{"formula": "MgMn3Te4", "sg": "I-42m", "case": "aluminum on the magnesium site", "xc": "ML-DFT-HSE06", "remark": "further charges may be stable", "(+1/0) charge transition level above the VBM [eV]": 2.33}
{"formula": "ordered In0.25Al0.75Sb", "sg": "P-43m", "case": "indium-site vacancy", "xc": "ML-DFT-HSE06", "remark": "further charges may be stable", "(+1/0) charge transition level above the VBM [eV]": 0.26}
{"formula": "gallium(III) arsenide (GaAs)", "sg": "F-43m", "case": "oxygen on the arsenic site", "xc": "ML-r2SCAN with HSE06 band edges", "remark": "further charges may be stable", "(+1/0) charge transition level above the VBM [eV]": 0.72}
{"formula": "VTaBeBi2O9", "sg": "Cm", "case": "titanium on the tantalum site", "xc": "ML-DFT-HSE06", "remark": "further charges may be stable", "(+1/0) charge transition level above the VBM [eV]": 0.46}
{"formula": "Rb3NaRh12S20", "sg": "P3221", "case": "Ba on Rb's site", "xc": "ML-DFT-HSE06", "remark": "further charges may be stable", "(+1/0) charge transition level above the VBM [eV]": 1.55}
{"formula": "antifluorite potassium sulphide", "case": "potassium interstitial", "xc": "ML-DD-RSH-CAM", "remark": "further charges may be stable", "(+1/0) charge transition level above the VBM [eV]": 4.92}
{"formula": "ordered CuIn0.5Al0.5S2", "sg": "I-42m", "case": "chromium on the copper site", "xc": "ML-DD-RSH-CAM", "remark": "further charges may be stable", "(+1/0) charge transition level above the VBM [eV]": 1.74}
{"formula": "rubidium disulfide (Rb2S2)", "sg": "P-62m", "case": "arsenic on the sulfur site", "xc": "ML-DD-RSH-CAM", "remark": "further charges may be stable", "(+1/0) charge transition level above the VBM [eV]": 1.58}
{"formula": "ordered In0.5Ga0.5P", "sg": "I-42d", "case": "phosphorus-on-indium antisite defect", "xc": "ML-DD-RSH-CAM", "remark": "further charges may be stable", "(+1/0) charge transition level above the VBM [eV]": 1.19}
{"formula": "ordered ZnTe0.75S0.25", "sg": "P1", "case": "tellurium interstitial", "xc": "ML-DFT-HSE06", "remark": "further charges may be stable", "(+1/0) charge transition level above the VBM [eV]": 0.35}
{"formula": "MgSi7N10", "sg": "Pc", "case": "carbon on the nitrogen site", "xc": "ML-r2SCAN with HSE06 band edges", "remark": "further charges may be stable", "(+1/0) charge transition level above the VBM [eV]": 0.78}
{"formula": "InSiTe3", "sg": "C2/m", "case": "iodine on the tellurium site", "xc": "ML-r2SCAN+rVV10 with HSE06 band edges", "remark": "further charges may be stable", "(+1/0) charge transition level above the VBM [eV]": 1.04}
{"formula": "zinc diphosphide (ZnP2)", "sg": "P4_32_12", "case": "sulfur on the phosphorus site", "xc": "ML-r2SCAN with HSE06 band edges", "remark": "further charges may be stable", "(+1/0) charge transition level above the VBM [eV]": 1.53}
{"formula": "ZnCdAsCl", "sg": "Pna2_1", "case": "oxygen on the chlorine site", "xc": "ML-DD-RSH-CAM", "remark": "further charges may be stable", "(+1/0) charge transition level above the VBM [eV]": 0.74}
{"formula": "titania (TiO2)", "sg": "Pbca", "case": "hydrogen at an interstitial site", "xc": "ML-DFT-HSE06", "remark": "further charges may be stable", "(+1/0) charge transition level above the VBM [eV]": 3.75}
{"formula": "Zr2SrO5", "sg": "C2/m", "case": "chlorine on the oxygen site", "xc": "ML-r2SCAN with HSE06 band edges", "remark": "further charges may be stable", "(+1/0) charge transition level above the VBM [eV]": 4.49}